Estimates for ideal, clean interfaces

CoAl(110) on SrO-ended SrTiO3(001) (cubic perovskite structure) was studied in surrogate r²SCAN+rVV10 (remark: this method failed a lab check: a work of adhesion's change between two substrates), where its work of separation W_sep equals 0.84 J/m2.
Within surrogate r²SCAN+rVV10, R-3m RbTmS2(10-14) on R3m BaTiO3(11-20) is found to have a work of separation W_sep of 0.85 J/m2.